Rough figures, taken from calculations and perturbed at random

Q: What does approximate hybrid DFT (HSE06) give for a complex of zirconium replacing gallium and interstitial oxygen in beta-gallium sesquioxide (C2/m)?
A: The complex binding energy (Zr_Ga^{+1} + O_i^{-2} → (Zr_Ga-O_i)^{-1}, > 0 is attractive) is 1.88 eV.

Q: What does approximate hybrid DFT (HSE06) give for a vacancy of C next to a vacancy of C in 3C-SiC (F-43m)?
A: The (+2/+1) CTL above the VBM is 0.9 eV.